{"compound": "LaGdO2S", "space_group": "P4mm", "method": "ML-r2SCAN", "maximum shear piezoelectric coefficient d [pC/N]": 9.9}
{"compound": "BiV2WO6", "space_group": "R3", "method": "ML-r2SCAN+U and HSE06", "maximum shear piezoelectric coefficient d [pC/N]": 20.9}